Surrogate-model predictions

tetragonal SrTiO3, Se on O's site next to Zr on Sr's site; ML-HSE06; binding energy associated with Se_O(+4) + Zr_Sr(+2) → Se_O–Zr_Sr(+6) 0.2 eV
rock-salt MgO, extra Mn atom between lattice sites in the first coordination shell of Hf at a site normally held by Mg; ML-HSE06; binding energy (positive if they attract) (between neutral defects) 1 eV